Approximate values from a learned model for real and hypothetical materials

orthorhombic rubidium fluoride [Pbcm, orthorhombic] | ML-r2SCAN and r2SCAN+rVV10 | static dielectric constant ε_0: 6.3
rhombohedral Zn2FeRh3O8 [R-3m, rhombohedral] | ML-r2SCAN+U and HSE06 | static dielectric constant ε_0: 11
trigonal Ba3Ge6O6(CN2)3N4 [P3, trigonal] | ML-PBE0 | static dielectric constant ε_0: 9
monoclinic Ba18SrBe3V5Sb2O36 [P21, monoclinic] | ML-DFT (r2SCAN) | static dielectric constant ε_0: 20